{"compound": "TiGe2B2PdO8", "space_group": "P3", "system": "(0001) surface", "method": "ML-r2SCAN", "E_vac − E_VBM [eV]": 5.60}
{"compound": "Ca₂Sb₂O₅(1 0 0)", "space_group": "P2₁/m, #11", "method": "ML-r2SCAN", "E_vac − E_VBM [eV]": 5.42}
{"compound": "silver orthovanadate(1 1 0)", "space_group": "P4̄3n, #218", "method": "ML-r2SCAN", "E_vac − E_VBM [eV]": 5.71}
{"compound": "magnesium hafnate(0 1 0)", "space_group": "Cmcm, #63", "method": "ML-r2SCAN", "E_vac − E_VBM [eV]": 6.39}
{"compound": "radium iodide(1 2 1)", "space_group": "Pbca, #61", "method": "ML-r2SCAN", "E_vac − E_VBM [eV]": 6.20}
{"compound": "Li2Mn3Cl8", "space_group": "C2/m", "system": "(100) surface", "method": "ML-r2SCAN", "E_vac − E_VBM [eV]": 6.65}
{"compound": "Be2Ge9S20", "space_group": "I-42m", "system": "(100) surface", "method": "ML-r2SCAN", "E_vac − E_VBM [eV]": 6.29}
{"compound": "Ho₂SSe₂(1 1 1)", "space_group": "Fddd, #70", "method": "ML-r²SCAN+rVV10", "remark": "4f levels left out", "E_vac − E_VBM [eV]": 5.72}
{"compound": "InGaS3", "space_group": "P61", "system": "(11-20) surface", "method": "ML-r2SCAN", "E_vac − E_VBM [eV]": 6.38}
{"compound": "rubidium tungstate(1 1 0)", "space_group": "C2/m, #12", "method": "ML-r²SCAN+U", "E_vac − E_VBM [eV]": 5.89}
{"compound": "GaInTe₃(0 1 0)", "space_group": "Cm, #8", "method": "ML-r²SCAN+rVV10", "E_vac − E_VBM [eV]": 5.16}
{"compound": "Al₂GaP₃(0 0 1)", "space_group": "Imm2, #44", "method": "ML-r²SCAN+rVV10", "E_vac − E_VBM [eV]": 5.80}
{"compound": "PaCaO₂N(3 1 2)", "space_group": "I4/mcm, #140", "method": "ML-r2SCAN", "E_vac − E_VBM [eV]": 4.14}
{"compound": "KAlF4", "space_group": "C2/c", "system": "(100) surface", "method": "ML-r2SCAN", "E_vac − E_VBM [eV]": 7.12}
{"compound": "YCdInS4", "space_group": "Imma", "system": "(211) surface", "method": "ML-r²SCAN+rVV10", "E_vac − E_VBM [eV]": 5.85}
{"compound": "InZnAgSe₃(0 1 0)", "space_group": "Cm, #8", "method": "ML-r2SCAN", "E_vac − E_VBM [eV]": 5.75}
{"compound": "H₂S₃O₆(0 1 1)", "space_group": "Pnma, #62", "method": "ML-r2SCAN", "E_vac − E_VBM [eV]": 7.60}
{"compound": "RuLuBa₂O₆(2 1 0)", "space_group": "Fm3̄m, #225", "method": "ML-r2SCAN", "E_vac − E_VBM [eV]": 3.76}
{"compound": "calcium antimonide(1 1 2̄)", "space_group": "Cm, #8", "method": "ML-r2SCAN", "E_vac − E_VBM [eV]": 3.85}
{"compound": "Ta₂CuSr₃O₉(1 0 1̄)", "space_group": "C2/m, #12", "method": "ML-r²SCAN+U+rVV10", "E_vac − E_VBM [eV]": 5.68}
{"compound": "GaScF₆(0 0 1)", "space_group": "P2₁/m, #11", "method": "ML-r2SCAN", "E_vac − E_VBM [eV]": 10.23}
{"compound": "Sn₃Na₄Se₃S₄(0 1 0)", "space_group": "P1̄, #2", "method": "ML-r²SCAN+rVV10", "E_vac − E_VBM [eV]": 5.23}
{"compound": "Pd₃Ta₂Se₈(1 1 0)", "space_group": "Pbam, #55", "method": "ML-r2SCAN", "E_vac − E_VBM [eV]": 5.43}
{"compound": "AlAcO₃(0 1 0)", "space_group": "C2/c, #15", "method": "ML-r2SCAN", "E_vac − E_VBM [eV]": 5.52}